Task: estimate the ML-r2SCAN+rVV10 result for the Ca-Rh-Nd compound Ca3Rh2Nd2 [#57].
Answer: atomisation energy per atom 4.29 eV atom⁻¹

Q: What does ML-r²SCAN give for Ca7AlIr2O13 (calcium aluminum iridium oxide) [#176]?
A: The atomisation energy per atom is 5.63 eV atom⁻¹.

Task: estimate the ML-r²SCAN result for Ba15Ti2O14NF4 [#164].
Answer: atomisation energy per atom 5.42 eV atom⁻¹

Q: What does ML-r²SCAN give for Ho2Hf3Te3Au15Se2 [#62]?
A: The atomisation energy per atom is 4.28 eV atom⁻¹.

Task: estimate the ML-r2SCAN+rVV10 result for GaNbF6 (gallium niobium fluoride) [#148].
Answer: atomisation energy per atom 4.83 eV atom⁻¹

Task: estimate the ML-r²SCAN result for Li3Be2US6 (lithium beryllium uranium sulfide) [#12].
Answer: atomisation energy per atom 4.35 eV atom⁻¹

Task: estimate the ML-r2SCAN+rVV10 result for Ga28Ge8SbSe25S7 [#62].
Answer: atomisation energy per atom 3.59 eV atom⁻¹

Task: estimate the ML-r2SCAN+rVV10 result for Ba3CuUTe6 (barium copper uranium telluride) [#167].
Answer: atomisation energy per atom 4.37 eV atom⁻¹

Task: estimate the ML-r²SCAN result for Te12CuAl3 [Pmmm].
Answer: atomisation energy per atom 2.86 eV atom⁻¹

Q: What does ML-r²SCAN give for NaLi12AgAs2O12 [#2]?
A: The atomisation energy per atom is 4.11 eV atom⁻¹.

Task: estimate the ML-r²SCAN result for HfSnO4 (hafnium tin oxide) [#65].
Answer: atomisation energy per atom 6.30 eV atom⁻¹

Task: estimate the ML-r²SCAN result for Sr6Ca2Mg9Al3Si3 [#59].
Answer: atomisation energy per atom 2.61 eV atom⁻¹